Estimates only: a machine-learned model predicted what each named method would give, and no value below is a calculation or measurement. Some random noise has been added.

In this work, the neutral binding energy (referenced to the two isolated neutral defects, positive if pairing is favoured) for the 1NN complex of the vanadium interstitial with interstitial Ru in SiGe (F-43m) at the ML-estimated HSE06 level is 0.89 eV.
The ML-estimated r2SCAN value of the dopant segregation energy (positive if the dopant prefers the semiconductor interior to every interface site) for an interstitial Zr atom at the interface of WB (relaxed from COD 9008954) on Si(110) (remark: an idealized interface) is -3.4 eV.
In ML-estimated HSE06, the pair stabilization energy (energy saved by combining two neutral defects into a neutral complex) associated with the Pd-on-Ge substitution in the first coordination shell of Zr at a site normally held by Ge in SiGe, ordered as zinc blende (the real alloy is random) is 1.02 eV.
ML-estimated HSE06 predicts the binding energy of the added interstitial for interstitial H added to a vacant site bordered by one B in substitutional positions in Si (Fd-3m) (remark: all defects neutral) to be 2.9 eV.
Turning to an interstitial Cr atom attached to a monovacancy with two S substituted in its first shell in Si (Fd-3m), the ML-estimated HSE06 incremental binding energy (separate cluster and interstitial minus the combined complex, all neutral) amounts to 1.6 eV.
We consider La(111) on B-ended aluminium diboride-type ZrB2(0001) with a sheet density of 7.7e14 Cl atoms per cm² trapped beneath the film (remark: not checked against measurements), for which the ML-estimated r2SCAN relaxed film-substrate work of separation is 3.0 J/m².
In ML-estimated HSE06, the incremental interstitial binding energy associated with the dopant-decorated vacancy S2V in germanium after capturing one Ni atom in an interstitial position (remark: all defects neutral) is 2.4 eV.
With ML-estimated r2SCAN, the relaxed separation work (lower of the values for leaving the impurity on the film or on the substrate) for the Li(110)/Nb-ended aluminium diboride-type NbB2(0001) stack with O at an areal density of 3.6 nm^-2 between the layers (remark: not checked against measurements) is 2.2 J/m2.
This section concerns Re on Si(110) with S at an interstitial site at the interface (remark: an idealized interface), whose segregation energy (best interface site versus semiconductor bulk, negative values favour pile-up) in ML-estimated r2SCAN is -2.2 eV.
With the ML-estimated HSE06 functional, the incremental interstitial binding energy for one H atom in an interstitial position added to the Ga2V cluster in germanium (remark: all defects neutral) works out to 2.2 eV.
Density functional theory with ML-estimated HSE06 puts the pair binding strength (energy by which the neutral pair lies below its separate neutral constituents) for monolayer MoSe2 with As on the Se sublattice sitting right next to the Sb_Mo substitutional defect at 0.8 eV.
The ML-estimated HSE06 functional places the trap binding energy (last interstitial only, all species neutral, positive if trapped) for the vacancy-dopant cluster AlV in germanium with the Hf interstitial attached at 2.47 eV.
Modelling an overlayer of W(110) on tugarinovite-type WO2(111) with Mn at 7.3 atoms per nm² at the buried interface (remark: not checked against measurements) with ML-estimated r2SCAN, one finds that the relaxed separation energy per unit area is about 2.41 J/m².
The entry for the Mo3Ga (relaxed from COD 4003990)/Si(110) interface with the W interstitial (remark: an idealized interface) records the ML-estimated r2SCAN interfacial segregation energy as -3.2 eV.
